Estimates for ideal, clean interfaces

Formula & Functional & Work of separation [J/m²] \\
\hline
monoclinic Pt$_{5}$Se$_{4}$(001) with a cubic PtSn$_{2}$(110) overlayer & ML-estimated r2SCAN+rVV10 & 1.31 \\